formula & space group & theory & result \\
\hline
In2Sn4Sr3 & No. 12 & ML-r2SCAN meta-GGA & imaginary dielectric function ε2 (interband only) at 0.75 eV 16.7 \\
YbRu4B4 & I41/acd & ML-r2SCAN meta-GGA & figure of merit ρ0λ 23.5 ×10⁻¹⁶ Ω m² \\